Estimated by a model fitted to DFT

compound & theory & remark & work of separation [J/m²] \\
\hline
C2/m TaSb2(10-1) on R-3m RbLaO2(0001) & ML-estimated r2SCAN+rVV10 & this method failed a lab check: work of separation & 0.44 \\
CoGa(110) (Pm$\bar{3}$m) deposited on InN(11$\bar{2}$0) (P6$_3$mc) & ML-estimated r2SCAN+rVV10 & this method failed a lab check: work of separation & 1.81 \\
Al$_2$O$_3$(100) (C2/m) deposited on ScF$_3$(100) (Pm$\bar{3}$m) & ML-estimated r2SCAN+rVV10 & - & 0.54 \\
ZrSi$_2$(010) (Cmcm) deposited on ZnAs(100) (Pbca) & ML-estimated r2SCAN+rVV10 & this method failed a lab check: work of separation & 1.95 \\
NbTe$_4$(100) (P4/mcc) deposited on Nb$_3$B$_4$(001) (Immm) & ML-estimated r2SCAN+rVV10 & - & 2.61 \\
In(101) (I4/mmm) deposited on FeAl$_6$(100) (Cmcm) & ML-estimated r2SCAN+rVV10 & - & 1.29 \\
Ca$_3$Ti$_2$O$_7$(100) (Cmc2$_1$) deposited on Ga$_2$AsP(100) (P$\bar{4}$m2) [zincblende (110)] & ML-estimated r2SCAN+rVV10 & - & 0.9 \\
Ti$_5$Te$_4$(110) (I4/m) deposited on MoO$_3$(100) (Pnma) & ML-estimated r2SCAN+rVV10 & this method failed a lab check: work of separation & 0.97 \\
CdS(11$\bar{2}$0) (P6$_3$mc) deposited on Zr$_3$GeO$_8$(001) (I$\bar{4}$2m) & ML-estimated r2SCAN+rVV10 & - & 0.73 \\
CdS(110) (F$\bar{4}$3m) deposited on Zn$_2$SnO$_4$(010) (Imma) [spinel (110)] & ML-estimated r2SCAN+rVV10 & - & 1.4 \\
Si(100) (Fd$\bar{3}$m) deposited on BeTe(110) (F$\bar{4}$3m) & ML-estimated r2SCAN+rVV10 & - & 1.04 \\
Pm-3n V3Si(110) on Fm-3m ScAs(100) & ML-estimated r2SCAN+rVV10 & - & 2.53 \\